Ir4AlCuS8 (No. 216) was studied in ML-r2SCAN and HSE06, where its ωLO,max equals 427 1/cm. VOF3 (No. 14) was studied in ML-r2SCAN and r2SCAN+rVV10, where its ωLO,max equals 1111 1/cm. Within ML-r2SCAN+rVV10 and r2SCAN, AlScLi2Se4 (No. 82) is found to have an ωLO,max of 420 1/cm. Within ML-r2SCAN and HSE06, MnSrSeO6 (No. 163) is found to have an ωLO,max of 743 1/cm. Within ML-DFT-r2SCAN, Ni2SrCaF8 (No. 82) is found to have an ωLO,max of 534 1/cm. MoBiSr2O6 (No. 12) was studied in ML-r2SCAN+U and HSE06, where its ωLO,max equals 717 1/cm. W2TeSe3 (P3m1) was studied in ML-r2SCAN and r2SCAN+rVV10, where its ωLO,max equals 303 1/cm. Within ML-DFT-r2SCAN, Be2BaCs2F8 (No. 166) is found to have an ωLO,max of 889 1/cm. AgGaGe6Te2Se6 (No. 5) was studied in ML-DFT-r2SCAN, where its ωLO,max equals 257 1/cm. Within ML-DFT-r2SCAN, orthorhombic RhLaO3 is found to have an ωLO,max of 626 1/cm. Within ML-r2SCAN+rVV10 and r2SCAN, Tl2Ba2Sb2Te5Se5 (No. 8) is found to have an ωLO,max of 224 1/cm. Within ML-r2SCAN+rVV10 and r2SCAN, Cs2Fr4Sb3Se12 (No. 5) is found to have an ωLO,max of 271 1/cm. CsTmSiSe4 (P212121) was studied in ML-r2SCAN+rVV10 and r2SCAN, where its ωLO,max equals 467 1/cm. Within ML-r2SCAN and r2SCAN+rVV10, SbOF3 (No. 136) is found to have an ωLO,max of 878 1/cm. Within ML-r2SCAN+rVV10 and r2SCAN, LiLaBaTeS2 (No. 63) is found to have an ωLO,max of 386 1/cm. Within ML-DFT-r2SCAN, ZnBi2O4 (Cmcm) is found to have an ωLO,max of 611 1/cm.